Approximate values from a learned model.

At the ML-DFT (r2SCAN) level, amorphous Zr66P25Co9 (remark: a learned potential made the glass) shows a density of 6.3 g/cm³.